{"compound": "tetragonal NbP(001) on tetragonal AgAlS₂(101)", "method": "ML-r2SCAN+rVV10 with HSE06 band edges", "remark": "this method failed a lab check", "Schottky barrier to the conduction band [eV]": 1.23}
{"compound": "tetragonal HfSiS(001) on hexagonal AlN(112̄0)", "method": "ML-r2SCAN+rVV10 with HSE06 band edges", "remark": "this method failed a lab check", "Schottky barrier to the conduction band [eV]": 3.52}
{"compound": "cubic LuMg(110) on orthorhombic GeSe(100), lattice match 2", "method": "ML-r2SCAN+rVV10 with HSE06 band edges", "remark": "this method failed a lab check", "Schottky barrier to the conduction band [eV]": 0.33}
{"compound": "tetragonal TiAlN₂(001) [rock salt (100)] on rhombohedral CaGa₂As₂(112̄0)", "method": "ML-r2SCAN+rVV10 with HSE06 band edges", "remark": "this method failed a lab check", "Schottky barrier to the conduction band [eV]": 0.78}
{"compound": "hexagonal Dy(0001) on columbite MgNb₂O₆(100)", "method": "ML-r2SCAN+rVV10 with HSE06 band edges", "remark": "this method failed a lab check; 4f levels left out", "Schottky barrier to the conduction band [eV]": 0.63}
{"compound": "orthorhombic Co₂Si(101) on trigonal Ge₂Sb₂Te₅(0001)", "method": "ML-r2SCAN+rVV10 with HSE06 band edges", "remark": "this method failed a lab check", "Schottky barrier to the conduction band [eV]": 0.09}
{"compound": "Fm-3m Cu(100) on F-43m AlAs(100)", "method": "ML-r2SCAN+rVV10 with HSE06 band edges", "remark": "this method failed a lab check", "Schottky barrier to the conduction band [eV]": 1.14}
{"compound": "tetragonal Nb₃B₂(100) on cubic Cu₃NbSe₄(110)", "method": "ML-r2SCAN+rVV10 with HSE06 band edges", "remark": "this method failed a lab check", "Schottky barrier to the conduction band [eV]": 0.80}
{"compound": "fcc Cu(100) on Ag₃VS₄(100) [P4̄3m]", "method": "ML-r2SCAN+rVV10 with HSE06 band edges", "remark": "this method failed a lab check", "Schottky barrier to the conduction band [eV]": 0.60}
{"compound": "D03 Fe₃Si(111) on tetragonal SnO₂(101)", "method": "ML-r2SCAN+rVV10 with HSE06 band edges", "remark": "this method failed a lab check", "Schottky barrier to the conduction band [eV]": -0.16}
{"compound": "hexagonal AlB₂(101̄1) on perovskite YCrO₃(001)", "method": "ML-r2SCAN+rVV10 with HSE06 band edges", "remark": "this method failed a lab check", "Schottky barrier to the conduction band [eV]": 1.65}
{"compound": "L12 ScRh₃(110) on rhombohedral GeTe(112̄0)", "method": "ML-r2SCAN+rVV10 with HSE06 band edges", "remark": "this method failed a lab check", "Schottky barrier to the conduction band [eV]": 0.61}